crystal & symmetry & system & theory & remark & result \\
\hline
film of W(100) [Im$\bar{3}$m] on MgTe$_{2}$(100) [Pa$\bar{3}$] & - & - & ML-r²SCAN+rVV10 with HSE06 band edges & this method failed a lab check & n-type SBH 0.89 eV \\
In0.1875Ga0.8125As0.75P0.25/AlAs0.75P0.25 on GaAs(001) & - & - & ML-HSE06 + SOC & this method failed a lab check & valence band offset (In$_{0.1875}$Ga$_{0.8125}$As$_{0.75}$P$_{0.25}$ relative to AlAs$_{0.75}$P$_{0.25}$) 0.60 eV \\
Fd-3m MgAl2O4(110) on R-3c LaAlO3(01-12) & - & - & ML-r²SCAN+rVV10 with HSE06 band edges & - & valence band offset (MgAl$_{2}$O$_{4}$ relative to LaAlO$_{3}$) -1.36 eV \\
CuInSiS$_{4}$ & I$\bar{4}$ & F atom occupying a S lattice site & ML-DFT-HSE06 & further charges may be stable & transition level ε(0/-) measured from the VBM 1.97 eV \\
ZrAg on Ga2AsP(001) & - & - & ML-r²SCAN with HSE06 band edges & this method failed a lab check & n-type SBH 0.90 eV \\
SMoO4 & P-1 & - & ML-DFT-r2SCAN & - & shear modulus μ 38.2 GPa \\
ZnAs$_{2}$I$_{2}$(103) slab & P2/m & - & ML-r²SCAN+rVV10 & - & surface energy γ 0.31 J m⁻² \\
Na$_{6}$BaTi$_{8}$O$_{20}$ & R$\bar{3}$ & - & ML-DFT-HSE06 & - & estimated energy band gap 4.60 eV \\
HfMo$_{2}$B$_{2}$ & I4/mmm & - & ML-DFT-HSE06 & - & estimated energy band gap 0.00 eV \\
danburite (CaSi$_{2}$B$_{2}$O$_{8}$) & - & (101) slab & ML-RPBE & - & adsorption energy of atomic nitrogen at the GGA-RPBE level 2.39 eV \\
amorphous Ge64As10Se26 & - & - & an ML model of a learned potential & - & mass per unit volume 4.78 g/cm^3 \\
Ba$_{7}$TiTa$_{16}$O$_{48}$ & P$\bar{3}$1m & - & ML-DFT-r2SCAN & - & estimated energy band gap 1.04 eV \\
K(110) on a cubic perovskite-structured SrMoO$_{3}$(110) substrate & - & - & ML-r²SCAN+rVV10 & this method failed a lab check & interfacial work of separation 0.93 J m⁻² \\
F-43m GaAs(110) on P21/c NdSe2(100) & - & - & ML-r²SCAN+rVV10 & this method failed a lab check & interfacial work of separation 0.49 J m⁻² \\
Rh$_{2}$ScGe & I4/mmm & - & ML-DFT-r2SCAN & - & ω$_{p}$ 4.90 eV \\
Al3Ni3C & Fd-3m & (111) surface & ML-DFT-r2SCAN & - & HCOO adsorption energy (r2SCAN) -2.76 eV \\